Compound; Symmetry; Method; Result
ZnHg₄F₁₀; I4/m, #87; ML-r2SCAN meta-GGA; effective hole mass 7 m0
Y₂AlInSe₆; Pc, #7; ML-r2SCAN+rVV10; effective hole mass 1.5 m0
TiZrNi₂Sn₂; Pm, #6; ML-r2SCAN meta-GGA; effective hole mass 1.2 m0
In₂GeBr₂; I-4, #82; ML-r2SCAN+rVV10; effective hole mass 1.0 m0
Sc₂P₂SO₇; P-1, #2; ML-r2SCAN meta-GGA; effective hole mass 6 m0
Sc₃In₂N₅; R3m, #160; ML-r2SCAN meta-GGA; effective hole mass 1.0 m0
C11H15NO4; P21; ML-r2SCAN+rVV10; effective hole mass 10 m0
C4H4O2Nb2; P21/c; ML-r2SCAN+rVV10; effective hole mass 4 m0
Ga₄MnOSe₆; P6₃mc, #186; ML-r2SCAN meta-GGA; effective hole mass 2.4 m0
Dy₂Lu₂Sb₂O₉; P2₁/c, #14; ML-r2SCAN meta-GGA; effective hole mass 2.3 m0
Mg₃In₇O₁₃F; R3c, #161; ML-r2SCAN meta-GGA; effective hole mass 6 m0
K3YSc2S6; C2; ML-r2SCAN+rVV10; effective hole mass 0.8 m0
Na₂BaTa₂O₇; I4/mmm, #139; ML-r2SCAN+rVV10; effective hole mass 3.0 m0
Li₃MnTi₂Se₆; P-1, #2; ML-r2SCAN meta-GGA; effective hole mass 1.8 m0
Pb₂CuBS₄; Cmme, #67; ML-r2SCAN meta-GGA; effective hole mass 0.8 m0
Si₃H₂SeN₅O₆; P312, #149; ML-r2SCAN+rVV10; effective hole mass 7 m0
CsAgMgS₂; Cmme, #67; ML-r2SCAN+rVV10; effective hole mass 0.9 m0
CsUOSe₂; P2₁/m, #11; ML-r2SCAN+rVV10; effective hole mass 13 m0
Sr₂LaMoO₆; P2₁/c, #14; ML-r2SCAN+U+rVV10; effective hole mass 5 m0
Cs₂TeO₃ (caesium tellurite); P321, #150; ML-r2SCAN+rVV10; effective hole mass 4 m0
LiIn₂S₃I; P-3m1, #164; ML-r2SCAN+rVV10; effective hole mass 1.4 m0
Na₃Be₂VSe₆; C2/m, #12; ML-r2SCAN meta-GGA; effective hole mass 0.9 m0
CsRb₂Cd₃C₃O₉F₃; P-6c2, #188; ML-r2SCAN meta-GGA; effective hole mass 7 m0
Cs₃MnCl₇; P4/mbm, #127; ML-r2SCAN+U+rVV10; effective hole mass 4 m0
Rb₂Fe(AsO₄)₂; P-3, #147; ML-r2SCAN+U; effective hole mass 12 m0
Sr₂SiS₄; P2₁/m, #11; ML-r2SCAN+rVV10, without spin-orbit coupling, averaged at 300 K, over all directions; average hole effective mass 1.0 m0
Sr2La2O5; Cmcm; ML-r2SCAN+rVV10; effective hole mass 2.5 m0
C₁₂H₈N₄O; Fdd2, #43; ML-r2SCAN+rVV10; effective hole mass 7 m0
C₄H₁₀HgN₈O₆; P-1, #2; ML-r2SCAN+rVV10; effective hole mass 10 m0
SrTaSbO₆; P-31c, #163; ML-r2SCAN meta-GGA; effective hole mass 6 m0
Mn₂Tl₃Cr₂Br₂Cl₉; P1, #1; ML-r2SCAN+U+rVV10; effective hole mass 9 m0
Y₃Ta₃AgAuO₁₅; P1, #1; ML-r2SCAN+rVV10, averaged at 300 K; average hole effective mass 4 m0